1. Hf4CN3 [P63/mmc]: ML-r2SCAN imaginary part of the interband dielectric function at 0.5 eV 62
2. NbMnNiIr [Pmmm]: ML-r2SCAN imaginary part of the interband dielectric function at 0.5 eV 35.1
3. GdAl2N2 [I4/mmm]: ML-r2SCAN imaginary part of the interband dielectric function at 0.5 eV 11.3
4. MgCo2Ga3 [P6/mmm]: ML-r2SCAN imaginary part of the interband dielectric function at 0.5 eV 55
5. VMnCo2 [P4/mmm]: ML-r2SCAN imaginary part of the interband dielectric function at 0.5 eV 37.4
6. K4Cu3AgSe8 [Cmmm]: ML-r2SCAN+rVV10 imaginary part of the interband dielectric function at 0.5 eV 14.8
7. Sr2NiBiAs [P4/mmm]: ML-r2SCAN imaginary part of the interband dielectric function at 0.5 eV 8.9
8. BaCa2LaPt [P4/mmm]: ML-r2SCAN imaginary part of the interband dielectric function at 0.5 eV 41.4
9. CaZn4Sn6 [Pmm2]: ML-r2SCAN imaginary part of the interband dielectric function at 0.5 eV 129
10. Sm6Bi7As7 [Immm]: ML-r2SCAN+rVV10 imaginary part of the interband dielectric function at 0.5 eV 45.2
11. Ti4TaRh5 [P4/mmm]: ML-r2SCAN imaginary part of the interband dielectric function at 0.5 eV 71
12. Zr6PtSn2 [P-62m]: ML-r2SCAN imaginary part of the interband dielectric function at 0.5 eV 48
13. SmHf3Zr3Mo6S11 [P1]: ML-r2SCAN imaginary part of the interband dielectric function at 0.5 eV 15.7
14. Sr3Ir2Ca3 [Cmcm]: ML-r2SCAN imaginary part of the interband dielectric function at 0.5 eV 42.7
15. Ca3In5 [Cmcm]: ML-r2SCAN imaginary part of the interband dielectric function at 0.5 eV 36.2
16. Sm2Pd5In [I4mm]: ML-r2SCAN imaginary part of the interband dielectric function at 0.5 eV 55
17. Li4MnPt6Au4 [R-3]: ML-r2SCAN imaginary part of the interband dielectric function at 0.5 eV 81
18. Y3Co2AuZn3 [P-62m]: ML-r2SCAN imaginary part of the interband dielectric function at 0.5 eV 78
19. Ca2HfTaMnSi4As [P2/m]: ML-r2SCAN imaginary part of the interband dielectric function at 0.5 eV 30.8
20. Ga5Cu5Pt3S2 [C2/m]: ML-r2SCAN imaginary part of the interband dielectric function at 0.5 eV 58
21. La9Ge3Bi2S8 [Immm]: ML-r2SCAN+rVV10 imaginary part of the interband dielectric function at 0.5 eV 8.4
22. Sm2CoGa8 [P4/mmm]: ML-r2SCAN imaginary part of the interband dielectric function at 0.5 eV 57
23. Nb6VIn [Pm-3]: ML-r2SCAN imaginary part of the interband dielectric function at 0.5 eV 124
24. Ga8Sn3Ge2BiSb3 [P4mm]: ML-r2SCAN imaginary part of the interband dielectric function at 0.5 eV 47